Surrogate-model predictions

1. titanium aluminum carbide 312 (0001) on a LaMg3 (100) substrate: ML-r2SCAN+rVV10 work of separation 2.27 J/m²
2. P21/m Ta2Se3(10-1) on R-3m NaErS2(0001): ML-r2SCAN+rVV10 (remark: this method failed a lab check: work of separation) work of separation 0.26 J/m²
3. YZn (100) on a strontium fluoride (111) substrate: ML-r2SCAN+rVV10 (remark: this method failed a lab check: work of separation) work of separation 0.84 J/m²
4. Pmmn Ag3Sn(100) on I-42d ZnGeP2(110): ML-r2SCAN+rVV10 (remark: this method failed a lab check: work of separation) work of separation 1.19 J/m²
5. scandium dodecaboride (100) on a NbGa3 (001) substrate: ML-r2SCAN+rVV10 work of separation 3.45 J/m²
6. scandium monosulfide (100) on a NbGa3 (101) substrate: ML-r2SCAN+rVV10 work of separation 1.39 J/m²
7. tantalum monoboride (010) on a BaAu2O4 (100) substrate: ML-r2SCAN+rVV10 (remark: this method failed a lab check: work of separation) work of separation 4.99 J/m²
8. Sr2Ru3O10 (10-1) on a VRh3 (100) substrate: ML-r2SCAN+rVV10 work of separation 4.2 J/m²
9. hexagonal cobalt (10-11) on a Ba3P2O8 (0001) substrate: ML-r2SCAN+rVV10 (remark: this method failed a lab check: work of separation) work of separation 0.41 J/m²
10. cadmium telluride (110) on a nickel fluoride (110) substrate: ML-r2SCAN+rVV10 work of separation 0.64 J/m²
11. strontium (0001) on an indium (101) substrate: ML-r2SCAN+rVV10 work of separation 1.41 J/m²
12. Pt2Ge (10-11) on a sodium hydride (100) substrate: ML-r2SCAN+rVV10 (remark: this method failed a lab check: work of separation) work of separation 1.61 J/m²
13. Pm-3n Nb3Ge(110) on Fd-3m MgCu2(100): ML-r2SCAN+rVV10 work of separation 3.6 J/m²
14. Mo2GaC (0001) on a hafnium disulfide (0001) substrate: ML-r2SCAN+rVV10 (remark: this method failed a lab check: work of separation) work of separation 1.98 J/m²
15. barium molybdate (112) on a Ca3Ti2O7 (100) substrate: ML-r2SCAN+rVV10 work of separation 0.92 J/m²
16. scandium antimonide (100) on a neodymium monoselenide (100) substrate: ML-r2SCAN+rVV10 work of separation 1.44 J/m²
17. V3B2 (201) on a magnesium diboride (10-10) substrate: ML-r2SCAN+rVV10 work of separation 5.08 J/m²
18. osmium monosilicide (100) on an aluminum nitride (10-10) substrate: ML-r2SCAN+rVV10 work of separation 2.57 J/m²
19. Ta3B2 (110) on a rhenium (10-11) substrate: ML-r2SCAN+rVV10 work of separation 6.84 J/m²
20. LaCd (100) on a calcium titanate (001) substrate: ML-r2SCAN+rVV10 (remark: this method failed a lab check: work of separation) work of separation 1.73 J/m²
21. P6422 TaSi2(0001) on Pm-3m YB6(110): ML-r2SCAN+rVV10 work of separation 3.13 J/m²
22. TiIr3 (100) on a CaGeN2 (110) substrate: ML-r2SCAN+rVV10 (remark: this method failed a lab check: work of separation) work of separation 2.57 J/m²
23. SrSn2As2 (0001) on a SrMg2Sb2 (0001) substrate: ML-r2SCAN+rVV10 (remark: this method failed a lab check: work of separation) work of separation 0.44 J/m²
24. Ni5Ge3 (100) on a nickel diantimonide (101) substrate: ML-r2SCAN+rVV10 work of separation 2.32 J/m²